Estimated by a model fitted to DFT

1. interface between La(111) and LiCl(110) (rock salt type): ML-estimated r2SCAN+rVV10 (remark: this method failed a lab check: a work of adhesion's change between two substrates) interfacial cleavage energy 0.63 J m⁻²
2. body-centered cubic W(110) grown on SiC(100) [F$\bar{4}$3m]: ML-estimated r2SCAN+rVV10 (remark: this method failed a lab check: work of separation) work of separation (WoS) 5.99 J m⁻²